ordered MgTe0.5Se1.5 [Immm], neutral missing Se atom, Se-rich by ML-r2SCAN+rVV10 => formation energy 1.21 eV
LaOCl(001) (matlockite type)/Tl(0001) interface by ML-r2SCAN+rVV10 with HSE06 band edges => φBn 1.19 eV
ErAu2 on Ga2AsP(001) by ML-r2SCAN meta-GGA => interfacial energy σ 0.37 J m-2
Ca3HgO4 [Pm-3m] by ML-HSE06 with spin-orbit coupling where it matters, over all directions => electron effective mass 0.270 m_e